## tetragonal VNi$_{3}$ (101)/hexagonal BN (0001)
ML-r2SCAN+rVV10 with HSE06 band edges results
remark: this method failed a lab check
electron barrier: 1.99 eV

## Pm-3m ZrIr3(110) on P212121 BaSiO3(001)
ML-r2SCAN+rVV10 with HSE06 band edges results
remark: this method failed a lab check
electron barrier: 1.82 eV

## hexagonal TaSi$_{2}$ (10$\bar{1}$0)/loellingite FeAs$_{2}$ (101), coincidence cell 2
ML-r2SCAN+rVV10 with HSE06 band edges results
remark: this method failed a lab check
electron barrier: 0.71 eV

## Im-3m Fe(110) on C2/m In2Si2O7(010)
ML-r2SCAN+rVV10 with HSE06 band edges results
remark: this method failed a lab check
electron barrier: 0.85 eV

## Pa-3 CuS2(100) on R-3c LaAlO3(01-12)
ML-r2SCAN+rVV10 with HSE06 band edges results
remark: this method failed a lab check
electron barrier: 3.41 eV

## R-3m Sb(0001) on P-43m Cu3NbSe4(100)
ML-r2SCAN+rVV10 with HSE06 band edges results
remark: this method failed a lab check
electron barrier: 1.10 eV

## monoclinic TiO (001)/tetragonal AgAlS$_{2}$ (110)
ML-r2SCAN+rVV10 with HSE06 band edges results
remark: this method failed a lab check
electron barrier: 0.88 eV

## cubic HfB$_{12}$ (110)/trigonal BaMg$_{2}$As$_{2}$ (10$\bar{1}$1)
ML-r2SCAN+rVV10 with HSE06 band edges results
remark: this method failed a lab check
electron barrier: 0.47 eV

## hexagonal LaGa$_{2}$ (10$\bar{1}$2)/rhombohedral RbNdSe$_{2}$ (10$\bar{1}$1)
ML-r2SCAN+rVV10 with HSE06 band edges results
remark: this method failed a lab check; 4f levels left out
electron barrier: 0.22 eV

## fcc Cu (100)/tetragonal BaWO$_{4}$ (101)
ML-r2SCAN+rVV10 with HSE06 band edges results
remark: this method failed a lab check
electron barrier: 2.20 eV

## cubic LaPd$_{3}$ (111)/orthorhombic ScAlO$_{3}$ (110)
ML-r2SCAN+rVV10 with HSE06 band edges results
remark: this method failed a lab check
electron barrier: 2.69 eV

## fcc Au (100)/corundum-type Mg$_{4}$Nb$_{2}$O$_{9}$ (0001)
ML-r2SCAN+rVV10 with HSE06 band edges results
remark: this method failed a lab check
electron barrier: 2.95 eV

## bcc Cr (100)/rhombohedral La$_{4}$Ti$_{3}$O$_{12}$ (01$\bar{1}$2)
ML-r2SCAN+rVV10 with HSE06 band edges results
remark: this method failed a lab check
electron barrier: 0.75 eV

## P-6m2 WN(10-12) on F-43m ZnTe(100), fit 2
ML-r2SCAN+rVV10 with HSE06 band edges results
remark: this method failed a lab check
electron barrier: 1.35 eV

## monoclinic CuAl (10$\bar{1}$)/rhombohedral InSe (0001)
ML-r2SCAN+rVV10 with HSE06 band edges results
remark: this method failed a lab check
electron barrier: -0.19 eV

## monoclinic TaAs$_{2}$ (100)/trigonal AgScSe$_{2}$ (0001)
ML-r2SCAN+rVV10 with HSE06 band edges results
remark: this method failed a lab check
electron barrier: 0.92 eV

## tetragonal Mo$_{5}$Si$_{3}$ (110)/monoclinic La$_{2}$Si$_{2}$O$_{7}$ (011)
ML-r2SCAN+rVV10 with HSE06 band edges results
remark: this method failed a lab check
electron barrier: 3.29 eV

## orthorhombic V$_{3}$B$_{4}$ (110)/trigonal BiPO$_{4}$ (10$\bar{1}$0)
ML-r2SCAN+rVV10 with HSE06 band edges results
remark: this method failed a lab check
electron barrier: 1.87 eV

## cubic TiN (100)/monoclinic ZnWO$_{4}$ (010)
ML-r2SCAN+rVV10 with HSE06 band edges results
remark: this method failed a lab check
electron barrier: 0.15 eV

## Im-3m Mo(110) on P63mc CdSe(10-10)
ML-r2SCAN+rVV10 with HSE06 band edges results
remark: this method failed a lab check
electron barrier: -0.10 eV

## cubic LaRu$_{2}$ (100)/pyrochlore La$_{2}$Sn$_{2}$O$_{7}$ (100)
ML-r2SCAN+rVV10 with HSE06 band edges results
remark: this method failed a lab check
electron barrier: 0.23 eV

## I41md NbAs(001) on Imma SiB3(100)
ML-r2SCAN+rVV10 with HSE06 band edges results
remark: this method failed a lab check
electron barrier: 0.90 eV

## cubic ZrIr$_{3}$ (100)/orthorhombic LaYO$_{3}$ (100)
ML-r2SCAN+rVV10 with HSE06 band edges results
remark: this method failed a lab check
electron barrier: 2.76 eV

## Pm-3m HfIr3(100) on P-62m SrAs(10-10)
ML-r2SCAN+rVV10 with HSE06 band edges results
remark: this method failed a lab check
electron barrier: 0.01 eV